## La3SbO3 [C2/m]
ML-r²SCAN results
estimated band gap: 1.01 eV

## Si–Al–La–O glass (28.2 at.% Si, 4.5 at.% Al, 1.7 at.% La and 65.6 at.% O)
ML-r²SCAN with HSE06's shift results
remark: a learned potential made the glass; this method failed a lab check
estimated Tauc gap: 6.81 eV

## InAs0.625P0.375/In0.8125Ga0.1875As0.25P0.75 heterostructure (substrate: In0.5Al0.5P(001))
ML-HSE06 + SOC results
remark: this method failed a lab check
electron barrier from the first layer into the second: 0.23 eV

## (20-1) C26H30O19 surface [C2, monoclinic], from the bulk band edges
ML-HSE06 results
ionization potential: 6.64 eV

## YZn2 [P6/mmm, hexagonal]
ML-r²SCAN results
bulk modulus: 72 GPa

## GaS2 [P21/c, monoclinic], substitutional arsenic impurity at the sulfur site
ML-HSE06 results
remark: further charges may be stable
transition level above valence band (0/-1): 1.57 eV

## LaSi3Zr [P63/mmc, hexagonal]
ML-r²SCAN results
mean linear thermal expansion at 300 K: 9.1 ppm/K

## Ac4Ga2O9 [P21/c]
ML-r²SCAN, quasi-harmonic to first order results
mean linear thermal expansion at 300 K by r2SCAN: 7.3 10⁻⁶/K

## Ta–Si–O glass (16 at.% Ta, 14.7 at.% Si and 69.3 at.% O)
ML-r²SCAN results
remark: a learned potential made the glass
static dielectric constant: 9.1

## Ge–Al–O–N glass (27.1 at.% Ge, 9 at.% Al, 56.2 at.% O and 7.7 at.% N)
ML-HSE06 results
remark: a learned potential made the glass
estimated gap with tail states: 4.00 eV

## Ba3MgNb2O9 [P-3m1, trigonal], substitutional lanthanum impurity at the barium site
ML-r²SCAN with HSE06 band edges results
remark: further charges may be stable
transition level above valence band (+1/0): 3.97 eV

## Co(0001)/Sc2O3(110) interface
ML-r²SCAN+rVV10 with HSE06 band edges results
electron barrier: 2.24 eV